Formula & Theory & Remark & Conduction band offset of the second layer with respect to the first layer [eV] \\
\hline
Cd0.125Mg0.875Se0.875Te0.125/ZnTe heterostructure, (001) orientation, at the in-plane lattice constant of InP & ML-HSE06 + SOC & this method failed a lab check & 0.61 \\